# Properties predicted by machine learning for known or invented materials

ML-DFT-PBEsol gives a C3 In1 Nb4(10-12) slab in P6₃/mmc, hexagonal a vacuum work function of 3.61 eV.